Estimated by a model fitted to DFT

ML-predicted r²SCAN+rVV10 gives an InF3(0001) [R-3c]/CdBr2(0001) [P63mc] [4H polytype] stack a work of separation of 0.22 J/m².